Approximate values from a learned model for real and hypothetical materials:

According to ML-r2SCAN+rVV10, C3H3N5O4 [P21/c] has a hole effective mass mp* of 9.7 m0. At the ML-RPBE level, the (301) surface of Pd6CuZn2 [P42/mnm] shows a RPBE ΔE_ads(*H) of -0.37 eV. According to ML-r2SCAN+rVV10 with HSE06 band edges, the HfSe3 (10-1)/t-HfO2 (100) heterojunction has a valence band step from HfO2 to HfSe3 of 3.05 eV. At the ML-r²SCAN level, the (001) Ba3Ge2Si2 surface [C2/m] shows a work function of 2.39 eV.